ML estimates for possibly hypothetical materials (not calculations)

ML-DFT-r2SCAN run on Nb3Mo3SnSi (No. 146) finished: bandgap calculated with spin–orbit coupling (SOC) = 0.00 eV
ML-r2SCAN+rVV10 run on FrCs2K6Cl9 (No. 14) finished: bandgap calculated with spin–orbit coupling (SOC) = 5.31 eV